Machine-learning estimates, not calculations

Task: estimate the ML-predicted HSE06 result for Ba on Hf's site next to I on O's site in monoclinic HfO2 (space group P21/c).
Answer: binding energy of the complex ((Ba_Hf-I_O)^5+ from Ba_Hf^+ + I_O^4+, > 0 is attractive) 2.46 eV

Task: estimate the ML-HSE06 result for the H–N complex (H_i–N_i) in hexagonal GeO2.
Answer: binding energy of the complex (neutral defects, > 0 is attractive) 4.37 eV

Task: estimate the ML-predicted HSE06 result for the Ti–Mn complex (Ti_Al–Mn_i) in 2H-AlN (remark: shallow levels aren't counted).
Answer: (3+/2+) defect level above the top of the valence band 1.24 eV

Q: What does ML-estimated HSE06 give for the Nb–Co complex (Nb_Zn–Co_i) in zinc blende ZnS?
A: The binding energy of the complex (Fermi energy at mid-gap, > 0 is attractive) is -0.29 eV.

Task: estimate the estimated HSE06 result for the K–Si complex (K_Ga–Si_Ga) in wurtzite GaN.
Answer: binding energy of the complex ((K_Ga-Si_Ga)^- from K_Ga^2- + Si_Ga^+, > 0 is attractive) 1.21 eV

Task: estimate the ML-predicted HSE06 result for the Si–Te complex (Si_C–Te_Si) in 4H-SiC.
Answer: binding energy of the complex ((Si_C-Te_Si)^2+ from Si_C^0 + Te_Si^2+, > 0 is attractive) 0.53 eV

Task: estimate the surrogate r2SCAN result for Zn_i migration in ZrO2 (space group P4_2/nmc) (tetragonal, q=0).
Answer: migration barrier 1.28 eV

Task: estimate the ML-HSE06 result for vanadium migration by the interstitial mechanism in CdTe (space group F-43m) (zinc-blende, charge +3).
Answer: migration barrier 1.03 eV